Read every value below as a machine-learned estimate of what the stated method would give, not as a calculation or measurement. Some random noise has been added.

Next is a defect pair in SiGe (F-43m) with Pd substituting for Ge next to P at a site normally held by Si, where ML-HSE06 puts the neutral-pair binding energy at about 1.9 eV.
Going by ML-r2SCAN, the interfacial work of separation (both surfaces relaxed, impurity retained by the one that binds it more strongly) for an interface holding 1.4e15 B atoms per square centimetre between AgMg(110) and ZrO2(111) (baddeleyite structure) (remark: not checked against measurements) should be 0.5 J/m2.
Method: ML-HSE06; property: neutral binding energy (referenced to the two isolated neutral defects, positive if pairing is favoured); structure: a defect pair in WS2 (P63/mmc) with an extra Ag atom between lattice sites next to Si occupying one S site; value: 1.29 eV.
According to ML-r2SCAN+rVV10, the film-substrate work of separation (including relaxation, with the impurity remaining on the surface where it is more stable) for molybdenum disilicide-type WSi2(101) coated with CuAu(101), with 10.2 atoms of Al per square nanometre at the boundary (remark: this method has passed no lab check, and failed one on pairs that react) equals 3.2 J/m2.
Based on ML-HSE06, the binding energy for the 1NN complex of a single Zn interstitial with substitutional Cu on the Zn site in wurtzite ZnO (remark: all defects neutral) is estimated at about 2.9 eV.
For the binding energy (separated minus paired, all defects neutral) of one vanadium atom in place of a host Zn atom next to a single C atom replacing Te in ZnTe, ML-HSE06 yields about 3.34 eV.
The ML-r2SCAN result for the interfacial dopant segregation energy of LaCu2 on Si(001) with the C_i defect at the interface (remark: an idealized interface) is -3.2 eV.
With exchange and correlation described by ML-HSE06, the pair dissociation energy (energy needed to split the neutral pair into isolated neutral defects) for a complex of substitutional Au on the W site and a single Be atom replacing W at nearest-neighbour separation in bulk 2H-WS2 is 1.48 eV.
The short answer is that the ML-HSE06 pair binding energy for a pair of adjacent defects in Ge comprising one vanadium atom in an interstitial position and the W-on-Ge substitution (remark: all defects neutral) is 2.4 eV.
The ML-HSE06 binding energy (cost of moving the two defects far apart, all species neutral) for an interstitial Co atom and substitutional Mn on the Si site on neighbouring sites in SiGe is 1.9 eV.
The neutral binding energy (referenced to the two isolated neutral defects, positive if pairing is favoured) that ML-HSE06 assigns to Co at a site normally held by Ge and B occupying one Ge site on neighbouring sites in SiGe (F-43m) is about -0.02 eV.
